{"compound": "triclinic Ba3SrSb2O9", "space_group": "P-1", "method": "ML-r2SCANh", "remark": "without LO-TO splitting", "highest zone-center phonon [cm-1]": 754}
{"compound": "cubic Co2MnSi(110) deposited on monoclinic Ga2Se3(010), fit 2", "method": "ML-r2SCAN+rVV10", "remark": "this method failed a lab check", "work of separation [J/m²]": 1.6}
{"compound": "orthorhombic Ti2V8CoSi8", "space_group": "Amm2", "method": "ML-r2SCAN", "formation energy [eV/atom]": -0.6}
{"compound": "triclinic Si15H10F3Ba5O2", "space_group": "P-1", "method": "ML-r2SCAN+rVV10", "electron effective mass [m_e]": 0.8}